Within ML-DFT-r2SCAN, InPd$_{7}$Sb$_{2}$ in I4/mmm is found to have a width of the hyperbolic region of 0.000 eV. W$_{4}$V$_{2}$Mo$_{3}$ in P$\bar{3}$m1 was studied in ML-DFT-r2SCAN, where its ε$_{2}$^inter(2 eV) equals 25.9.